Surrogate-model predictions

Im-3m Ir3Ge7(110) on P42/mnm V8N(100) by ML-predicted r2SCAN+rVV10 => work of separation 4.3 J/m²
CoAl(110)/Ta-terminated tungsten carbide-structured TaN(10$\bar{1}$2) stack by ML-predicted r2SCAN+rVV10 (remark: this method has passed no lab check, and failed one on pairs that react) => work of separation 3.7 J/m²
P4/mmm TaRu(101) on Pm-3m Mg3NF3(100) by ML-predicted r2SCAN+rVV10 (remark: this method failed a lab check: work of separation) => work of separation 2.2 J/m²
Co(0001)/NbN(110) stack by ML-predicted r2SCAN+rVV10 (remark: this method has passed no lab check, and failed one on pairs that react) => work of separation 3.8 J/m²
orthorhombic PtF$_4$(110) on orthorhombic Ca$_2$SnO$_4$(010) by ML-predicted r2SCAN+rVV10 => work of separation 2.4 J/m²
cubic Laves phase MgCu$_2$(111) on tetragonal WSi$_2$(101) by ML-predicted r2SCAN+rVV10 => work of separation 3.3 J/m²
Fe(110) on CaMoO4(001) (scheelite structure) by ML-predicted r2SCAN+rVV10 (remark: this method failed a lab check: a work of adhesion's change between two substrates) => work of separation 1.5 J/m²
orthorhombic Cu$_2$GeTe$_3$(101) on tetragonal Ni$_2$B(110) by ML-predicted r2SCAN+rVV10 => work of separation 2.9 J/m²
Pm-3m LaB6(111) on Fddd Ag2SO4(001) by ML-predicted r2SCAN+rVV10 (remark: this method failed a lab check: work of separation) => work of separation 1.4 J/m²
hexagonal NiSb(10$\bar{1}$1) on orthorhombic ScGe(001) by ML-predicted r2SCAN+rVV10 => work of separation 2.5 J/m²
rutile-type IrO$_2$(110) on tetragonal PrOI(001) by ML-predicted r2SCAN+rVV10 (remark: this method failed a lab check: work of separation) => work of separation 0.5 J/m²
Ce(111) on MoO3(100) (molybdite structure) by ML-predicted r2SCAN+rVV10 (remark: this method failed a lab check: a work of adhesion's change between two substrates) => work of separation 4.8 J/m²
MAX-phase Ti$_2$GaN(0001) on rhombohedral Ca$_2$Pt$_3$O$_8$(0001) by ML-predicted r2SCAN+rVV10 (remark: this method failed a lab check: work of separation) => work of separation 7.8 J/m²
Pd(001)/anatase-structured TiO$_2$(001) stack by ML-predicted r2SCAN+rVV10 (remark: this method failed a lab check: a work of adhesion's change between two substrates) => work of separation 1.4 J/m²
Pm-3m HfIr3(110) on Pnnm InS(100) by ML-predicted r2SCAN+rVV10 (remark: this method failed a lab check: work of separation) => work of separation 2.4 J/m²
pyrite-type PdSb$_2$(100) on cubic BaS(100) by ML-predicted r2SCAN+rVV10 (remark: this method failed a lab check: work of separation) => work of separation 0.5 J/m²
cubic LuS(100) on cubic RbI(100) by ML-predicted r2SCAN+rVV10 (remark: this method failed a lab check: work of separation) => work of separation 0.3 J/m²
P63/m Nb3Se4(10-10) on Fm-3m AcH2(110) by ML-predicted r2SCAN+rVV10 => work of separation 1.3 J/m²
face-centered cubic Al(111) on hexagonal ZnS(10$\bar{1}$0) [4H polytype] by ML-predicted r2SCAN+rVV10 (remark: this method failed a lab check: work of separation) => work of separation 0.8 J/m²
orthorhombic Sr$_2$PdO$_3$(001) on cubic Li$_2$S(111) by ML-predicted r2SCAN+rVV10 => work of separation 0.9 J/m²
hexagonal Zr(10$\bar{1}$1) on hexagonal Hf(10$\bar{1}$1) by ML-predicted r2SCAN+rVV10 => work of separation 4.1 J/m²
TiSi$_2$(010) (Cmcm) on hexagonal TiB$_2$(10$\bar{1}$2) by ML-predicted r2SCAN+rVV10 => work of separation 3.6 J/m²
cubic Ti$_2$C(111) on hexagonal Tb(0001) by ML-predicted r2SCAN+rVV10 => work of separation 3.4 J/m²
CuAu-type NbIr(100) on monoclinic Y$_2$Si$_2$O$_7$(110) by ML-predicted r2SCAN+rVV10 (remark: this method failed a lab check: work of separation) => work of separation 1.8 J/m²
tetragonal YSi$_2$(001) on body-centered cubic W(111) by ML-predicted r2SCAN+rVV10 => work of separation 4.5 J/m²
cubic CsPbBr$_3$(110) on tetragonal AcOCl(001) by ML-predicted r2SCAN+rVV10 => work of separation 0.3 J/m²
trigonal Te(10$\bar{1}$0) on cubic pyrochlore Ca$_2$Ta$_2$O$_7$(100) by ML-predicted r2SCAN+rVV10 => work of separation 0.3 J/m²
P63mc CdS(10-10) on I4/m Ga2Te5(100) by ML-predicted r2SCAN+rVV10 => work of separation 0.4 J/m²
orthorhombic BaCu$_2$S$_2$(001) on trigonal SrMg$_2$Bi$_2$(0001) by ML-predicted r2SCAN+rVV10 => work of separation 1.2 J/m²
tetragonal WSi$_2$(001) on rhombohedral KBrO$_3$(11$\bar{2}$0) by ML-predicted r2SCAN+rVV10 (remark: this method failed a lab check: work of separation) => work of separation 3.2 J/m²
CrB-type TaB(010) on hexagonal TaB$_2$(0001) by ML-predicted r2SCAN+rVV10 => work of separation 6.1 J/m²
tetragonal Sn(110) on hexagonal ZnO(0001)A by ML-predicted r2SCAN+rVV10 (remark: this method failed a lab check: work of separation) => work of separation 1.8 J/m²